Estimates, from a fitted model

# ML-estimated atomic volume Ω [Å³]; ML-estimated Debye temperature θ_D [kelvins]; ML-estimated enthalpy of formation from the elements [eV/atom]
CoH8N2F4, 8.25 420 -1.2
K5NaLa2S6I24, 40.0 110 -0.8
CaH7Ge2SbO8, 11.28 350 -1.4
Ba2Hg2Na2S2O11, 14.80 270 -1.9
CsPC2AlTe5H7, 21.7 160 -0.23
cesium titanium iodide (CsTiI3), 39.8 110 -1.3
NaGeSb, 27.6 230 -0.25
In3AsSe3, 28.4 190 -0.57
Rb5Na3C6I2O12, 18.33 240 -1.7
Dy2ZnPdO5, 12.28 380 -2.7
BaH10IS3O5, 13.81 230 -1.1
cubic intermetallic TiPbAu2 (Fm-3m), 18.77 130 -0.27
PtTaNi6, 12.04 380 -0.30
CsV2GeH4O9, 12.89 340 -1.9
orthorhombic Si4S3 (Pnma), 21.8 370 -0.45
intermetallic HoY2, 32.3 210 -0.08
Ba3Ge16O4, 22.1 260 -0.78
Pr2TeSe2O13, 15.21 300 -1.8
PrAl6H4Se2O7, 14.40 420 -2.3
RbVH2O4, 13.80 270 -1.9
orthorhombic lithium ytterbium phosphide (LiYbP2) (Cmcm), 17.83 300 -1.1
cerium yttrium germanide (CeYGe), 27.4 250 -0.79
Sc2S3O10 (P21/c), 14.72 350 -2.3
nickel fluoride (Ni3F8), 11.08 400 -1.9